Crystal  Symmetry  Theory  Result
HfNb6CrGe11  Pmm2  ML-r²SCAN  ħω_p (r²SCAN) 2.15 eV
TiCrAs  Pnma  ML-r²SCAN  ωp 1.45 eV
Au14ZnIn  P4/mmm  ML-r²SCAN  ωp 7.36 eV
Ag4Ru4Se9S3  P4/mmm  ML-r²SCAN+rVV10, from the Fermi surface  mean free-carrier plasma frequency ωpl 1.83 eV
ThPd2Ga2  I4/mmm  ML-r²SCAN  ωp 5.34 eV
NiCu5Zn2  Pbam  ML-r²SCAN  ωp 6.31 eV
Sc3AlPt16  R32  ML-r²SCAN  ωp 3.31 eV
YMgGa10Ag2Pd2  R3m  ML-r²SCAN  ωp 4.54 eV
Pd4Pt5Ag2  C2/m  ML-r²SCAN  ωp 3.98 eV
CaSi18Ir4Pt4  Im-3  ML-r²SCAN  ωp 3.41 eV
Ho2NiAl8  P-3m1  ML-r²SCAN  ωp 4.31 eV
AcMgPb  I4/mmm  ML-r²SCAN  ωp 2.19 eV
Sc2PdCuPt4  Amm2  ML-r²SCAN  ωp 4.16 eV
BaCa5Ru6  Cmmm  ML-r²SCAN  ωp 3.16 eV
Sc5Ca5Sb6  Amm2  ML-r²SCAN  ωp 1.35 eV
Pd6GaSn2  P-62m  ML-r²SCAN  ωp 5.02 eV
MnRhSn  P63/mmc  ML-r²SCAN, from the Fermi surface  mean free-carrier plasma frequency ωpl 5.63 eV
Dy3B2W3C2  Pm-3m  ML-r²SCAN  ωp 3.23 eV
Ba2CuB  Amm2  ML-r²SCAN  ωp 2.51 eV
IrCu2Zn8  Immm  ML-r²SCAN  ωp 5.59 eV
Ba12HfCo4Bi2Au11  Im-3  ML-r²SCAN  ωp 1.51 eV
Ti2Cr4Si5  Ibam  ML-r²SCAN  ωp 1.64 eV
BaCa4As2Pt6Au9  P-1  ML-r²SCAN  ωp 3.10 eV
Zr2Mo3Ge4  P21/c  ML-r²SCAN  ωp 2.84 eV
Ba2SrPd  Immm  ML-r²SCAN  ωp 2.13 eV
Fe2Ni4MoPt2  Pc  ML-r²SCAN  ωp 3.05 eV
Hf2AuZn  P4mm  ML-r²SCAN  ωp 4.12 eV
Tb2NiAu  Fm-3m  ML-r²SCAN  ωp 5.59 eV
Sr5Cr3  I4/mcm  ML-r²SCAN  ωp 1.61 eV
NiPdCu2  P4/mmm  ML-r²SCAN  ωp 5.38 eV
Nb3Ag5  Cmmm  ML-r²SCAN  ωp 4.59 eV
SrNiAl  P213  ML-r²SCAN  ωp 3.35 eV